Machine-learning estimates, not calculations

According to ML-predicted HSE06, B on Hf's site next to interstitial Cr in polar orthorhombic HfO2 (remark: shallow levels aren't counted) has a -2/-3 level relative to the VBM of 5.29 eV. According to surrogate HSE06, Ge on the Si site beside B substituting for Si in 3C-SiC [F-43m] has a binding energy (positive if they attract) (B_Si(-1) + Ge_Si(0) → B_Si–Ge_Si(-1)) of 0 eV.